Estimated by a model fitted to DFT

estimated r2SCAN+rVV10 predicts that cubic HfC(100) on top of CsCl-type TbZn(110) has a work of separation of 2.25 J/m². estimated r2SCAN+rVV10 predicts that hexagonal NbSi2(10-11) on top of orthorhombic Si2N2O(110) (remark: this method failed a lab check: work of separation) has a work of separation of 1.87 J/m². estimated r2SCAN+rVV10 predicts that cubic Na2S(110) on top of rhombohedral NaTmS2(10-14) has a work of separation of 0.59 J/m². estimated r2SCAN+rVV10 predicts that orthorhombic PtGe(001) on top of CsCl-type HoHg(100) has a work of separation of 3.42 J/m². estimated r2SCAN+rVV10 predicts that monoclinic TaAs2(20-1) on top of orthorhombic SrCaSi(100) (remark: this method failed a lab check: work of separation) has a work of separation of 1.44 J/m². estimated r2SCAN+rVV10 gives Im-3m Nb(110) on Pnma LaLuO3(001) (remark: this method failed a lab check: work of separation) a work of separation of 2.12 J/m². estimated r2SCAN+rVV10 gives pyrite-type CuS2(100) on top of cubic BaZrO3(100) (remark: this method failed a lab check: work of separation) a work of separation of 0.74 J/m². estimated r2SCAN+rVV10 predicts that tetragonal PbTiO3(100) on top of rhombohedral RbHoSe2(10-14) has a work of separation of 0.88 J/m².